Formula, Space group, Case, Method, Result
MgBiTlBr₆, P312, -, ML-r2SCAN+rVV10, hole effective mass 0.94 m0
K₂La₂O₇B₂, P2₁/c, -, "ML-r2SCAN, averaged at 300 K, over all directions", mean hole effective mass m_h* 7.7 m0
CaSn2VO7, C2, -, ML-r2SCAN+U, hole effective mass 11.3 m0
Sn₂LiKBr₆, R3, -, ML-r2SCAN+rVV10, hole effective mass 0.77 m0
Ba2SnO4, Pnma, -, "ML-r2SCAN+rVV10, averaged at 300 K", mean hole effective mass m_h* 4.1 m0
CuCaLi₃S₃, R3m, -, ML-r2SCAN+rVV10, hole effective mass 1.16 m0
Al₂CaP₂, P6₃/mmc, -, ML-r²SCAN, hole effective mass 0.269 m0
Fe₃La₃O₈F₂, P2₁/m, -, ML-r²SCAN, hole effective mass 1.60 m0
PbGeSe₂, R3m, carriers: both, "ML-HSE06 with spin-orbit coupling where it matters, averaged at 300 K", average hole effective mass (HSE06) 0.238 m0
CoF3, Fd-3m, -, ML-r2SCAN+U, hole effective mass 12.0 m0
Ga₂Gd₂Cs₂O₇, P3̄m1, -, ML-r²SCAN, hole effective mass 5.5 m0
Co₂PbCsBr₈, P1̄, -, ML-r2SCAN+U+rVV10, hole effective mass 4.5 m0